These calculated values have been blurred a little, so none is exact

Calculations on Si substituting for Hf adjacent to Sc substituting for Hf in monoclinic HfO2 with approximate HSE06 yield a (1-/2-) charge transition level above the VBM of 4.6 eV.